Estimated by a model fitted to DFT

formula, functional, remark, work of separation [J/m²]
Ni3Sn4 (100) deposited on BaAg5 (11-21), estimated r²SCAN+rVV10, -, 2
R-3m TlErS2(0001) on I41/amd ZrSiO4(100), estimated r²SCAN+rVV10, -, 0.2
Ti2GaC (10-10) deposited on InBr (010), estimated r²SCAN+rVV10, this method failed a lab check: work of separation, 1
Mo (100) deposited on Ca2Si (100), estimated r²SCAN+rVV10, this method failed a lab check: work of separation, 2.5